Estimated by a model fitted to DFT

wurtzite ZnO [P63mc], Mn on Zn's site next to interstitial Ni / ML-HSE06 hybrid DFT (remark: shallow levels aren't counted) / transition level above valence band (+2/+1): 0.82 eV
rhombohedral lanthanum aluminum oxide, Mo_{Al}-Li_{Al} / ML-predicted HSE06 hybrid DFT (remark: shallow levels aren't counted) / transition level above valence band (-2/-3): 5.33 eV